Q: What does ML-r²SCAN+D3 give for Ge18Sb16Se43S23 glass (remark: a learned potential made the glass)?
A: The energy of formation per atom is -0.21 eV/atom.

Task: estimate the ML-r²SCAN+D3 result for Ge6Te94 glass (remark: a learned potential made the glass).
Answer: energy of formation per atom 0.11 eV/atom

Q: What does ML-r²SCAN+D3 give for amorphous Sb26Te74 (remark: a learned potential made the glass)?
A: The energy of formation per atom is 0.03 eV/atom.

Q: What does ML-r²SCAN give for amorphous Si61La30Ti9 oxynitride with 10% N (remark: a learned potential made the glass)?
A: The energy of formation per atom is -2.99 eV/atom.

Task: estimate the ML-r²SCAN+D3 result for amorphous Sb34Ga11S43Se12 (remark: a learned potential made the glass).
Answer: energy of formation per atom -0.30 eV/atom

Q: What does ML-r²SCAN give for amorphous Si65Y35 oxynitride with 29% N (remark: a learned potential made the glass)?
A: The energy of formation per atom is -2.64 eV/atom.

Q: What does ML-r²SCAN give for 63SiO2·37MgO glass (remark: a learned potential made the glass)?
A: The energy of formation per atom is -2.92 eV/atom.

Q: What does ML-r²SCAN give for amorphous Ga62Si38 oxide (remark: a learned potential made the glass)?
A: The energy of formation per atom is -2.54 eV/atom.

Q: What does ML-r²SCAN give for Al0.5Si0.41La0.09O1.038N0.445 glass (remark: a learned potential made the glass)?
A: The energy of formation per atom is -2.49 eV/atom.

Q: What does ML-r²SCAN give for amorphous Si70Y30 oxide (remark: a learned potential made the glass)?
A: The energy of formation per atom is -3.17 eV/atom.

Task: estimate the ML-r²SCAN result for amorphous Al49Si45Ti6 oxide (remark: a learned potential made the glass).
Answer: energy of formation per atom -3.01 eV/atom

Q: What does ML-r²SCAN give for 36.2Ta2O5·46.2SiO2·17.7Sc2O3 glass (remark: a learned potential made the glass)?
A: The energy of formation per atom is -3.09 eV/atom.

Task: estimate the ML-r²SCAN result for 59.7SrO·25.3La2O3·10.4SiO2·4.5Ta2O5 glass (remark: a learned potential made the glass).
Answer: energy of formation per atom -3.22 eV/atom

Q: What does ML-r²SCAN give for 75.7SiO2·13Al2O3·11.3TiO2 glass (remark: a learned potential made the glass)?
A: The energy of formation per atom is -2.97 eV/atom.

Task: estimate the ML-r²SCAN result for Si0.53Ta0.47O1.653N0.388 glass (remark: a learned potential made the glass).
Answer: energy of formation per atom -2.49 eV/atom

Task: estimate the ML-r²SCAN+D3 result for amorphous S32Ge7Si14Se47 (remark: a learned potential made the glass).
Answer: energy of formation per atom -0.26 eV/atom